Estimates for ideal, clean interfaces

* Mo₃Ga (100) [Pm3̄n] covered by CuAl₂ (101) [I4/mcm]: ML-predicted r2SCAN+rVV10 work of separation 4.3 J/m2
* HfRu (100) [Pm3̄m] covered by Nb₃Au (100) [Pm3̄n]: ML-predicted r2SCAN+rVV10 work of separation 5 J/m2